Q: What does ML-r2SCAN+U and HSE06 give for K5MnZrTaO5F6 (P4/nmm)?
A: The refraction index is 1.65.

Q: What does ML-HSE06 give for KSiF$_{4}$ (P2$_{1}$/c, No. 14)?
A: The refraction index is 1.37.

Q: What does ML-HSE06 give for LiSr$_{4}$(BO$_{3}$)$_{3}$ (Ama2, No. 40)?
A: The refraction index is 1.7.

Task: estimate the ML-HSE06 result for Sr2CoN2 (P-1).
Answer: refraction index 2.5

Q: What does ML-HSE06, of the electrons alone, at long wavelengths give for Bi$_{2}$MgGeO$_{6}$ (P2$_{1}$/c, No. 14)?
A: The refraction index is 2.3.

Q: What does ML-HSE06 give for MnHf$_{3}$O$_{8}$ (P4/mbm, No. 127)?
A: The refraction index is 2.2.

Task: estimate the ML-r²SCAN result for Ba$_{4}$Zr$_{3}$TiO$_{12}$ (P1, No. 1).
Answer: refraction index 2.2

Task: estimate the ML-HSE06 result for Gd2HfAlF9 (R-3).
Answer: refraction index 1.8

Task: estimate the ML-r2SCAN+U and HSE06 result for MnTeAs$_{2}$SeO$_{4}$F$_{12}$ (Fdd2, No. 43).
Answer: refraction index 1.48

Q: What does ML-HSE06 give for Sr$_{2}$Te(SeO$_{3}$)$_{3}$ (P-1, No. 2)?
A: The refraction index is 1.8.

Q: What does ML-r²SCAN give for Ca$_{7}$Hf$_{8}$MgB$_{16}$O$_{48}$ (R-3, No. 148)?
A: The refraction index is 1.8.

Q: What does ML-r2SCAN and r2SCAN+rVV10 give for PbS$_{2}$ (P2, No. 3)?
A: The refraction index is 3.1.

Task: estimate the ML-HSE06 result for GdIrO$_{3}$ (Imm2, No. 44).
Answer: refraction index 2.5

Task: estimate the ML-r²SCAN result for AsSeS (P2$_{1}$3, No. 198).
Answer: refraction index 2.7

Q: What does ML-HSE06 give for Cs$_{5}$Rb$_{3}$SrF$_{11}$ (Cm, No. 8)?
A: The refraction index is 1.49.

Task: estimate the ML-HSE06 result for Ca$_{2}$CdP$_{2}$ (Cmc2$_{1}$, No. 36).
Answer: refraction index 2.8

Q: What does ML-HSE06 give for BaScNiS$_{6}$ (P312, No. 149)?
A: The refraction index is 2.8.

Q: What does ML-r2SCAN+rVV10 and PBEsol+U give for Sb$_{6}$CdSe$_{10}$ (P-1, No. 2)?
A: The refraction index is 4.1.

Task: estimate the ML-r2SCAN+U and HSE06 result for La$_{7}$Ti$_{3}$Zn$_{7}$Cr$_{7}$O$_{33}$ (I4mm, No. 107).
Answer: refraction index 2.2

Task: estimate the ML-HSE06 result for TiSi3H22C16Se12S (R-3m).
Answer: refraction index 2.1

Q: What does ML-HSE06, of the electrons alone, at long wavelengths give for Pb$_{4}$Hf$_{3}$TiO$_{12}$ (Cm, No. 8)?
A: The refraction index is 2.3.

Task: estimate the ML-r²SCAN result for double perovskite NaBa$_{2}$ReO$_{6}$.
Answer: refraction index 2.0

Task: estimate the ML-r²SCAN result for Be$_{3}$MoN$_{4}$ (Pmn2$_{1}$, No. 31).
Answer: refraction index 2.5

Q: What does ML-r²SCAN give for RaGeF$_{6}$ (R-3, No. 148)?
A: The refraction index is 1.50.

Q: What does ML-r²SCAN give for InLuO$_{3}$ (Pnma, No. 62)?
A: The refraction index is 2.1.

Task: estimate the ML-HSE06 result for NaScO$_{2}$ (R-3c, No. 167).
Answer: refraction index 1.8

Task: estimate the ML-HSE06 result for Ag2SeS3 (P21/c).
Answer: refraction index 2.6

Task: estimate the ML-r2SCAN+U and HSE06 result for VUO$_{4}$ (Pbcn, No. 60).
Answer: refraction index 2.4

Q: What does ML-r2SCAN+rVV10 and HSE06 give for C$_{6}$H$_{8}$KN$_{5}$O$_{2}$ (C2/c, No. 15)?
A: The refraction index is 1.62.

Q: What does ML-HSE06 give for CaIrF$_{6}$ (Fm-3m, No. 225)?
A: The refraction index is 1.43.

Q: What does ML-HSE06 give for AgInPdO$_{4}$ (Pnma, No. 62)?
A: The refraction index is 2.7.

Q: What does ML-HSE06 give for BaTaNbO6 (P-1)?
A: The refraction index is 1.9.